Sr6Ag3SnSeN4 (space group Pmn21)
functional: ML-r2SCAN+rVV10
ΔE_f: -0.78 eV atom⁻¹

(112) NaCo9Si4 surface (space group I4/mcm, #140)
functional: ML-PBEsol
γ_surf: 2.31 J/m^2

Y2CrC3 (space group Pbam, #55)
functional: ML-HSE06
predicted band-gap energy: 0.00 eV

Nd4In4Te3Se9 (space group Pnma, #62)
functional: ML-HSE06
clamped-ion dielectric permittivity ε(∞): 9.3

Cs4V2O7 (space group C2/m, #12), at 300 K
functional: ML-r2SCAN+U
isotopically pure lattice thermal conductivity: 0.58 W/(m·K)

NiAl3O6 (space group R3, #146), at 300 K
functional: ML-r2SCAN+U
isotopically pure lattice thermal conductivity: 21.5 W/(m·K)

amorphous As42Ge5S53
functional: ML-r2SCAN+rVV10
remark: a learned potential made the glass
material density: 3.24 g/cm3

Ba4Cu2Si21 (space group Ama2)
functional: ML-r2SCAN
unscreened plasma frequency: 2.82 eV

InAs (space group P6_3mc, #186), pair of In_As and As_In antisite defects, charge: 0
functional: ML-r2SCAN+rVV10
formation energy of a close antisite pair: 2.99 eV

Ir(111) deposited on MgGa2O4(001) (spinel type)
functional: ML-r2SCAN+rVV10
remark: this method failed a lab check
work of separation (WoS): 1.03 J/m^2

Al0.71Ta0.21Si0.08O1.75 glass
functional: ML-HSE06
remark: a learned potential made the glass
predicted E_g (with band tails): 5.10 eV

RbPdSbSe4 (space group I4/mcm, #140)
functional: ML-r2SCAN+rVV10
electron effective mass: 0.54 m₀

KCuZrSe3 (space group Cmcm, #63)
functional: ML-r2SCAN
remark: without LO-TO splitting
ω_max(Γ): 233 cm⁻¹

Mn15Ga3Sn2 (space group C2/m)
functional: ML-PBEsol
ΔE_f: 0.10 eV atom⁻¹

Sn0.61Al0.39O1.8 glass
functional: ML-r2SCAN with HSE06's shift
remark: a learned potential made the glass; this method failed a lab check
predicted Tauc-plot optical bandgap: 2.86 eV

Na(110) deposited on MgF2(101) (rutile type)
functional: ML-r2SCAN+rVV10
remark: this method failed a lab check
work of separation (WoS): 0.39 J/m^2

stack with a mixed oxide of tin (75%) and tungsten (25%) between amorphous SiO2 and amorphous HfO2
functional: ML-r2SCAN
remark: a learned potential made the glass; this method failed a lab check; the HfO2 is largely crystalline
change in threshold voltage: -0.129 V

Zr2Ti3Ge5O15 (space group Pmm2)
functional: ML-r2SCAN
static dielectric constant κ: 27.3

Hf2CuSn2Pd (space group P-4m2, #115)
functional: ML-r2SCAN
predicted band-gap energy: 0.00 eV

MoSiO5 (space group P2_1/c, #14)
functional: ML-r2SCAN+rVV10
effective mass (holes): 4.1 m₀

beta-Ca, single silver impurity atom
functional: ML-r2SCAN
solution energy relative to the elemental solute: 0.12 eV

Pd in W at 600 K
functional: ML-r2SCAN
intergranular segregation free energy: -1.51 eV

(100) LaSmTa2O8 surface (space group C2, #5)
functional: ML-r2SCAN
γ_surf: 1.22 J/m^2

Cs3Ti6Bi3TeP2 (space group C2/m, #12)
functional: ML-r2SCAN
unscreened plasma frequency: 1.34 eV

ordered HgTe0.2Se0.8 (space group I-4, #82)
functional: ML-r2SCAN+rVV10
ΔE_f: -0.21 eV atom⁻¹

La3Sc3Al2 (space group Pm-3m, #221)
functional: ML-r2SCAN
intrinsic resistivity at 300 K: 115 μΩ-cm

(0001) MoP2N4 surface (space group P6_3/mmc, #194)
functional: ML-r2SCAN+rVV10
E_vac − E_VBM: 5.36 eV

Al0.73Zr0.22La0.05O1.61 glass
functional: ML-r2SCAN
remark: a learned potential made the glass
DC dielectric constant: 12.7

(221) Ta2WRh surface (space group P4_2/mmc, #131)
functional: ML-r2SCAN
γ_surf: 2.99 J/m^2

Hg in Au at 400 K
functional: ML-r2SCAN
intergranular segregation free energy: -0.28 eV

Fr3K12LiGaI19 (space group P-1, #2)
functional: ML-r2SCAN+rVV10
elastic shear modulus: 5.1 GPa

Si0.72La0.22Ta0.06O1.92 glass
functional: ML-HSE06
remark: a learned potential made the glass
predicted E_g (with band tails): 5.66 eV